Hf4CN3 (No. 194) / ML-DFT-PBEsol / volume 11.7 Å^3/atom
La2Pt3Ga4Sn (No. 115) / ML-DFT (r2SCAN) / DOS at E_F with SOC 0.500 per eV per atom
Ca2Rh3NiSb4 (No. 115) / ML-DFT (r2SCAN) / root-mean-square Fermi velocity 5.02 ×10⁵ m/s
Mn2AgZn9 (No. 123) / ML-DFT (r2SCAN) / atomization energy per atom with SOC 2.00 eV/atom